Predictions of a model fitted to DFT for real and hypothetical materials (not simulated directly).

With ML-r2SCAN, we obtain for PtPdIn3Ta9Se21 (space group I4/mmm, no. 139) a room-temperature resistivity of 181 μΩ-cm.
With ML-r2SCAN, we obtain for AlIn3Au12 (space group Pm-3n, no. 223) a room-temperature resistivity of 17.9 μΩ-cm.
With ML-PBEsol with spin–orbit coupling, we obtain for La4N5 (space group I4/m, no. 87) a room-temperature resistivity of 157 μΩ-cm.
Calculations on SrPtSn2 (space group Cmcm) with ML-r2SCAN yield a room-temperature resistivity of 24.3 μΩ-cm.
With ML-PBEsol, we obtain for Ni2FeNp4B2F (space group P4/mmm, no. 123) a room-temperature resistivity of 95 μΩ-cm.
Calculations on HfSc15Pb4 (space group P-6) with ML-r2SCAN yield a room-temperature resistivity of 115 μΩ-cm.
Calculations on Ag3O (space group Pbcn) with ML-r2SCAN yield a room-temperature resistivity of 37.7 μΩ-cm.
With ML-r2SCAN, we obtain for Zn7Sc3Sb2 (space group R-3m, no. 166) a room-temperature resistivity of 44.6 μΩ-cm.
Calculations on Na2Rh3Te2 (space group R-3m, no. 166) with ML-PBEsol with spin–orbit coupling yield a room-temperature resistivity of 52 μΩ-cm.
With ML-PBEsol with spin–orbit coupling, we obtain for Au2La (space group Imma, no. 74) a room-temperature resistivity of 43.2 μΩ-cm.
With ML-r2SCAN, we obtain for CaNiFe6 (space group P4/mmm) a room-temperature resistivity of 15.6 μΩ-cm.
With ML-r2SCAN, we obtain for AlV3Sc4 (space group Cmmm, no. 65) a room-temperature resistivity of 122 μΩ-cm.
Calculations on MnRu4 (space group P4/m) with ML-PBEsol yield a room-temperature resistivity of 29.7 μΩ-cm.
Calculations on Ni2GaC (space group P63/mmc) with ML-r2SCAN yield a room-temperature resistivity of 18.8 μΩ-cm.
With ML-r2SCAN, we obtain for Mn2Ir (space group F-43m, no. 216) a room-temperature resistivity of 57 μΩ-cm.
Calculations on Ga2In7Ti9 (space group P-62m, no. 189) with ML-r2SCAN yield a room-temperature resistivity of 66 μΩ-cm.